Wherever a method is named below, the value is a machine-learned estimate of what it would give, not a calculation or measurement. Some random noise has been added.

The surrogate HSE06 functional places the complex binding energy (isolated defects minus complex) for neutral defects for the Mo_{Ge}-Mo_{i} associate in diamond-cubic Ge at about 2.3 eV.
If you need the interface segregation energy (lowest-energy interface site minus semiconductor bulk site) for one Na atom in an interstitial position at the silicon(001) face beneath a layer of amorphous La0.8Si0.2O1.6 (remark: an idealized interface; a learned potential made the glass), surrogate r2SCAN gives -1.4 eV.
For the Ge-Pd pair (Ge_Mo–Pdᵢ) in molybdenite (MoS₂) (P6₃/mmc, no. 194), the binding energy (positive if they attract) (between neutral defects) expected from surrogate HSE06 is 1.3 eV.
For an interface between Ni5Ga3 and silicon(001) containing Sn at a site normally held by Si (remark: an idealized interface), the surrogate r2SCAN interfacial segregation energy (energy at the preferred interface site, taking the semiconductor interior as zero) is about -0.50 eV.
Property: relaxed work of separation; system: the interface between chromium(110) and lanthanum oxybromide (001) containing B at a dose of 1.2e15 cm^-2 (remark: this method failed a lab check: a work of adhesion's change between two substrates); surrogate r²SCAN+rVV10 value: 0.4 J m⁻².
With the surrogate HSE06 functional, the neutral-interstitial binding energy for the Ru interstitial trapped by a single P2V defect in diamond-cubic Ge works out to 4.1 eV.
For substitutional bismuth on the zinc site next to an interstitial manganese atom in zinc telluride, we find the surrogate HSE06 binding energy (positive = bound) for neutral pair from neutral constituents to be 1.06 eV.
The value we adopt for the surrogate r2SCAN segregation energy of substitutional S at an interface site in the erbium/silicon(001) stack (remark: an idealized interface) is about -3.90 eV.
We report the surrogate HSE06 binding energy (positive if they attract) (between neutral defects) for interstitial Cl next to interstitial Mo in tetragonal SrTiO3 (I4/mcm) as 3.47 eV.
System: N on the Si sublattice at an interface site in the Ti3Pt5/silicon(110) stack (remark: an idealized interface); functional: surrogate r2SCAN; segregation energy: about -2.1 eV.
Surrogate HSE06 | a Sc interstitial defect paired with Ta incorporated on the Ge sublattice in zincblende SiGe (an ordered alloy) | E_bind (energy released on pairing) for neutral defects | 1.6 eV
Note that the surrogate r2SCAN relaxed work of separation (impurity left on the energetically preferred surface) for copper(111) deposited over S at a dose of 1.4e15 cm^-2 on strontium fluoride (110) (remark: not checked against measurements) is 0.1 J m⁻².
For the relaxed separation work for the interface between magnesium(0001) and yttrium monosilicide (010) containing 4.1 O atoms per square nanometre (remark: not checked against measurements), the surrogate r2SCAN value is 1.39 J m⁻².
The surrogate r2SCAN dopant segregation energy for C on the Si sublattice at the buried interface of Y3Ge5 (AlB2 type with ordered vacancies)-covered silicon(111) (remark: an idealized interface) is about 0.2 eV.
The solute segregation energy (energy with the dopant at its preferred interface site less that with it in the semiconductor) for an interface between Rh2Sb and silicon(110) containing an interstitial vanadium atom (remark: an idealized interface), according to surrogate r2SCAN, is about -2.8 eV.
Surrogate r2SCAN puts the interfacial segregation energy for one vanadium atom in an interstitial position at the plane of contact between palladium silicide and germanium(111) (remark: an idealized interface) at -2.6 eV.
For chromium(110)/yttrium oxide (110) with an amount of Cl equivalent to 1/4 ML between film and substrate (remark: not checked against measurements), we find the surrogate r2SCAN relaxed separation work (lower of the values for leaving the impurity on the film or on the substrate) to be 0.82 J m⁻².
